Approximate values from a learned model for possibly hypothetical materials (not calculations).

We ran ML-r2SCAN+D3 on a-As–Sb–Se (21 at.% As, 22 at.% Sb and 57 at.% Se) (remark: a learned potential made the glass) and found that its predicted band gap excluding tail states is 1.53 eV.
We ran ML-PBEsol on SnGeN (space group P3m1, No. 156) and found that its rigidity modulus is 34.0 GPa.
We ran ML-r2SCAN on Cs2KAl3F12 (space group R-3m) (remark: without LO-TO splitting) and found that its highest-frequency Γ mode without LO–TO splitting is 704 cm⁻¹.
When β-Al0.5In0.5GaO3/β-Al0.5Ga1.5O3 on β-Al0.75In0.5Ga0.75O3(−201) is calculated with an ML model of a dielectric-dependent hybrid + spin-orbit coupling (remark: this method failed a lab check), the valence-band edge of β-Al0.5In0.5GaO3 above that of β-Al0.5Ga1.5O3 is 0.30 eV.